W(110) [Pm-3n]/CdSe(110) [F-43m] junction, lattice match 2 | ML-r²SCAN+rVV10 | minimum atom–atom distance between film and substrate 2.5 Å